Machine-learning estimates, not calculations

Formula	Space group	Case	Theory	Remark	Result
monoclinic ZrO2	P21/c	Sb_i diffusion, +3 charge state	estimated HSE06	-	migration barrier 2.34 eV
monoclinic HfO2	P21/c	As on Hf's site next to S on O's site	estimated HSE06	-	pair binding energy (energy cost of separating the pair) for neutral pair from neutral constituents 1.28 eV
4H-SiC	-	zinc-on-silicon substitution paired with a nitrogen-on-carbon substitution (Zn_Si–N_C)	ML-HSE06	-	pair binding energy (energy cost of separating the pair) for (N_C–Zn_Si)⁻¹ from N_C⁺¹ + Zn_Si⁻² 1.81 eV
ZB GaAs	-	interstitial sodium paired with arsenic on the gallium site (Na_i–As_Ga)	surrogate HSE06	shallow levels aren't counted	trap level E_t − E_v (+3/+2) 0.06 eV
ordered Hf0.5Zr0.5O2	Pc	lanthanum-on-hafnium substitution paired with a beryllium-on-zirconium substitution (La_Hf–Be_Zr), an ordered alloy	surrogate HSE06	shallow levels aren't counted	trap level E_t − E_v (0/−1) 1.05 eV
alpha-quartz SiO2	P3221	Al on Si's site next to N on O's site	ML-HSE06	shallow levels aren't counted	trap level E_t − E_v (+1/0) 1.7 eV
θ-Al2O3	C2/m	O on Al's site next to interstitial K	ML-predicted HSE06	-	pair binding energy (energy cost of separating the pair) for (O_Al–K_i)⁺³ from O_Al⁺² + K_i⁺¹ -0.26 eV